At the ML-r2SCAN level, K₂SnF₆ in P6₃mc (remark: without LO-TO splitting) shows a highest zone-center phonon frequency of 588 cm⁻¹.
At the ML-r2SCAN+rVV10 level, Cs₂InAsTe in P-31m (remark: without LO-TO splitting) shows a highest zone-center phonon frequency of 200 cm⁻¹.
At the ML-r2SCANh level, Cs₃Y₂I₉ in C2/c (remark: without LO-TO splitting) shows a highest zone-center phonon frequency of 180 cm⁻¹.
According to ML-r2SCAN, MgNb₂O₄ in Pnnm (remark: without LO-TO splitting) has a highest zone-center phonon frequency of 724 cm⁻¹.
According to ML-r2SCAN, ordered BeSe₀.₅S₀.₅ in I-42d (remark: without LO-TO splitting) has a highest zone-center phonon frequency of 620 cm⁻¹.
According to ML-r2SCAN, Y2OS2 in P21/c (remark: without LO-TO splitting) has a highest zone-center phonon frequency of 513 cm⁻¹.
At the ML-r2SCAN level, Ni₄Co in I4/m (remark: without LO-TO splitting) shows a highest zone-center phonon frequency of 273 cm⁻¹.
At the ML-r2SCAN level, TiSnB₂Se₆ in R-3 (remark: without LO-TO splitting) shows a highest zone-center phonon frequency of 723 cm⁻¹.
At the ML-r2SCAN level, CeNF in P4/nmm (remark: without LO-TO splitting) shows a highest zone-center phonon frequency of 566 cm⁻¹.
At the ML-r2SCAN level, CaAg₂ in I4/mmm (remark: without LO-TO splitting) shows a highest zone-center phonon frequency of 185 cm⁻¹.
At the ML-r2SCAN+rVV10 level, Rb₃Tl₅Br₈ in C2/m (remark: without LO-TO splitting) shows a highest zone-center phonon frequency of 125 cm⁻¹.
According to ML-r2SCAN, Mo₃As₄ in R-3 (remark: without LO-TO splitting) has a highest zone-center phonon frequency of 308 cm⁻¹.
At the ML-r2SCAN level, BaCu₂O₂ in C2/c (remark: without LO-TO splitting) shows a highest zone-center phonon frequency of 596 cm⁻¹.
At the ML-r2SCAN level, InTc2 in Imma (remark: without LO-TO splitting) shows a highest zone-center phonon frequency of 263 cm⁻¹.
According to ML-r2SCAN+U, NiGeIrO₆ in P312 (remark: without LO-TO splitting) has a highest zone-center phonon frequency of 717 cm⁻¹.
According to ML-r2SCAN, YIr₂Pd₂ in P4/nmm (remark: without LO-TO splitting) has a highest zone-center phonon frequency of 252 cm⁻¹.
At the ML-r2SCAN level, KZn4SbO7 in P63mc (remark: without LO-TO splitting) shows a highest zone-center phonon frequency of 720 cm⁻¹.
At the ML-r2SCAN level, HfAu₃ in Pm-3m (remark: without LO-TO splitting) shows a highest zone-center phonon frequency of 140 cm⁻¹.
At the ML-r2SCAN level, Li₃Mg₆Sc(PO₄)₆ in R-3c (remark: without LO-TO splitting) shows a highest zone-center phonon frequency of 1169 cm⁻¹.
According to ML-r2SCAN+rVV10, In12Ga5As6P11 in P21 (remark: without LO-TO splitting) has a highest zone-center phonon frequency of 349 cm⁻¹.
At the ML-r2SCAN level, SnGe₂SN₆ in P2₁ (remark: without LO-TO splitting) shows a highest zone-center phonon frequency of 1176 cm⁻¹.
According to ML-r2SCAN+U, Ca₂Co₅Cu₃F₁₅ in Pmma (remark: without LO-TO splitting) has a highest zone-center phonon frequency of 496 cm⁻¹.
At the ML-r2SCAN level, La₃BeAlSe₇ in P-1 (remark: without LO-TO splitting) shows a highest zone-center phonon frequency of 499 cm⁻¹.
According to ML-r2SCAN, SnNb₂O₇ in R32 (remark: without LO-TO splitting) has a highest zone-center phonon frequency of 932 cm⁻¹.
According to ML-r2SCAN+rVV10, AuCN₄H₄ in P-1 (remark: without LO-TO splitting) has a highest zone-center phonon frequency of 3699 cm⁻¹.
According to ML-r2SCAN, CaFeO2 in P-421m (remark: without LO-TO splitting) has a highest zone-center phonon frequency of 613 cm⁻¹.
According to ML-r2SCAN+U, InMoS₄ in P2₁/c (remark: without LO-TO splitting) has a highest zone-center phonon frequency of 447 cm⁻¹.
According to ML-r2SCAN, CoRhN2 in Pnma (remark: without LO-TO splitting) has a highest zone-center phonon frequency of 760 cm⁻¹.
At the ML-r2SCAN level, K₇Rb₈C₆O₁₉ in C2/m (remark: without LO-TO splitting) shows a highest zone-center phonon frequency of 1503 cm⁻¹.
According to ML-r2SCAN, Sn₃GaS₆ in P1 (remark: without LO-TO splitting) has a highest zone-center phonon frequency of 367 cm⁻¹.
At the ML-PBEsol+U level, Cs₃Sc₈Hf₄O₈N₈ in R32 (remark: without LO-TO splitting) shows a highest zone-center phonon frequency of 691 cm⁻¹.
At the ML-r2SCAN level, MgSbTe₂I in R-3m (remark: without LO-TO splitting) shows a highest zone-center phonon frequency of 244 cm⁻¹.